## a-Ti-Zn-Nb-O (cation ratio Ti:Zn:Nb = 47:46:7)
ML-r2SCAN+rVV10 results
remark: a learned potential made the glass
mass density (ρ): 4.71 g/cc

## amorphous lanthanum-tungsten-tantalum-nitrogen (65 at.% La, 8 at.% W, 6 at.% Ta and 21 at.% N)
ML-r2SCAN results
remark: a learned potential made the glass
mass density (ρ): 7.30 g/cc

## amorphous tantalum-boron-nitrogen (31 at.% Ta, 12 at.% B and 57 at.% N)
ML-r2SCAN results
remark: a learned potential made the glass
mass density (ρ): 9.07 g/cc

## a-Al-Y-Zr-O (cation ratio Al:Y:Zr = 47:43:10)
ML-r2SCAN+rVV10 results
remark: a learned potential made the glass
mass density (ρ): 4.37 g/cc

## a-Zn-Ta-O (cation ratio Zn:Ta = 60:40)
ML-r2SCAN+rVV10 results
remark: a learned potential made the glass
mass density (ρ): 6.96 g/cc

## a-Al-Hf-Ti-O (cation ratio Al:Hf:Ti = 67:22:11)
ML-r2SCAN+rVV10 results
remark: a learned potential made the glass
mass density (ρ): 5.02 g/cc

## amorphous cobalt-iron-carbon-sulfur (43 at.% Co, 32 at.% Fe, 4 at.% C and 21 at.% S)
ML-r2SCAN results
remark: a learned potential made the glass
mass density (ρ): 7.25 g/cc

## amorphous Ba₀.₅₄Al₀.₂₆Si₀.₂O₁.₀₃N₀.₂
ML-r2SCAN+rVV10 results
remark: a learned potential made the glass
mass density (ρ): 4.61 g/cc